# Surrogate-model predictions for known or invented materials (not simulated directly)

At the ML-r²SCAN+rVV10 level, AgTmP₂Se₆ (I4₁, no. 80) shows a T_D of 180 K.
According to ML-r²SCAN, In₂Sc₃ (R-3m, no. 166) has a T_D of 315 K.
At the ML-r²SCAN level, CoSb2YO6 (R3) shows a T_D of 275 K.
According to ML-r²SCAN, Pd₃Mn₃O₈ (R-3m, no. 166) has a T_D of 409 K.